At the ML-r2SCAN meta-GGA level, rhombohedral ordered Hg$_{0.5}$Zn$_{0.5}$TiO$_3$ in R3 shows an ε(0) of 33.
According to ML-r2SCAN+U, a (1 1 0)-oriented tetragonal PdCrSbO$_6$ surface in P4$_2$nm has an E$_{vac}$ − E$_{VBM}$ of 6.9 eV.
At the ML-r2SCAN meta-GGA level, rhombohedral Al$_4$AuSrSb$_2$ in R$\bar{3}$m shows a ħω_p of 3.3 eV.
At the ML-HSE06 hybrid DFT level, a (1 0 $\bar{1}$)-oriented monoclinic MgCuGe$_2$O$_6$ surface in C2/c (from the bulk band edges) shows an E$_{vac}$ − E$_{VBM}$ of 8.2 eV.
At the ML-r2SCAN+rVV10 level, P$\bar{3}$m1 AgFeSe$_2$(10$\bar{1}$4) with a Pnma lanthanum scandate (100) overlayer (remark: this method failed a lab check) shows an interface separation energy of 1.0 J/m2.
At the ML-r2SCAN+rVV10 level, amorphous Hf$_{0.5}$Ti$_{0.24}$Si$_{0.19}$La$_{0.07}$O$_{1.965}$ (remark: a learned potential made the glass) shows an elastic modulus of 116 GPa.
At the ML-r2SCAN+rVV10 level, amorphous Hf$_{0.44}$As$_{0.56}$ (remark: a learned potential made the glass) shows an elastic modulus of 91 GPa.
At the ML-r2SCAN+rVV10 level, tetragonal InSrBa$_2$O in P4/mmm shows a shear modulus of 23 GPa.
At the ML-DFT (PBEsol) level, hexagonal VRh$_6$SiSn$_3$ in P$\bar{6}$ shows an intrinsic resistivity at 300 K of 75 μΩ-cm.
According to ML-r2SCAN meta-GGA, Pd2Ga on Ge(001) has an interface energy E$_{int}$ of 0.7 J/m2.
At the ML-r2SCAN+rVV10 level, the (012) surface of K2AgTaS4 in Fddd shows a specific surface energy of 0.3 J/m2.
At the ML-r2SCAN+U+rVV10 level, monoclinic MnKFrCl$_4$ in P2$_1$/m shows an estimated energy gap of 4.6 eV.
At the ML model of a dielectric-dependent hybrid + spin-orbit coupling level, the junction between yttrium indium oxide and lanthanum scandate, coherently strained to (001)-oriented LaAlO$_3$ (remark: this method failed a lab check) shows a band offset VBM(YInO$_3$) − VBM(LaScO$_3$) of 0.2 eV.
At the ML-r2SCAN+rVV10 with HSE06 band edges level, Im$\bar{3}$m molybdenum(100) on P$\bar{3}$m1 BaMg$_2$P$_2$(10$\bar{1}$1) (remark: this method failed a lab check) shows a Φ$_{Bn}$ of 0.1 eV.
According to ML-r2SCAN+rVV10, without spin-orbit coupling, over all directions, rhombohedral Zn$_4$Se$_3$O in R3m has an electron band mass of 0.15 m_e.
At the ML-r2SCAN+rVV10 with HSE06 band edges level, C2/c lanthanum niobate (110) covered by Fdd2 Ba$_3$P$_4$(010) shows a band offset VBM(Ba$_3$P$_4$) − VBM(LaNbO$_4$) of 3.3 eV.
According to ML-r2SCAN+rVV10, monoclinic ordered SnS$_{0.5}$Se$_{0.5}$ in P2$_1$ (temperature: 300) has an isotopically pure average lattice thermal conductivity at room temperature (r2SCAN, BTE) of 1.5 W/m·K.
At the ML model of a dielectric-dependent hybrid + spin-orbit coupling level, the junction between β-Ga$_{1.75}$In$_{0.25}$O$_3$ and β-Al$_{1.25}$In$_{0.5}$Ga$_{0.25}$O$_3$, coherently strained to (010)-oriented β-Al$_{0.25}$In$_{0.25}$Ga$_{1.5}$O$_3$ (remark: this method failed a lab check) shows a band offset VBM(β-In$_{0.25}$Ga$_{1.75}$O$_3$) − VBM(β-Al$_{1.25}$In$_{0.5}$Ga$_{0.25}$O$_3$) of 0.1 eV.
At the ML-r2SCAN meta-GGA level, cubic Fe$_{13}$Ge$_3$ in Pm$\bar{3}$m shows a mean linear CTE at room temperature of 14 ppm/°C.
At the ML-r2SCAN meta-GGA level, tetragonal RuPd$_{23}$Sr$_8$O$_{32}$ in I$\bar{4}$m2 shows a shear modulus of 70 GPa.
According to ML-r2SCAN meta-GGA, Mg6Ag4Te25W5 in P321 has a bulk modulus K of 25 GPa.
According to ML-r2SCAN+U, Mn7SiO16 in Immm (remark: without LO-TO splitting) has a maximum zone-center phonon frequency (no LO-TO splitting) of 805 1/cm.
At the ML-HSE06 hybrid DFT level, monoclinic FeCu$_3$Cl$_6$F$_2$ in C2/m shows an estimated energy gap of 0.3 eV.
According to ML-r2SCAN meta-GGA, orthorhombic Au$_2$Rh$_2$Sr$_5$ in Cmce has a formation energy per atom of -0.5 eV per atom.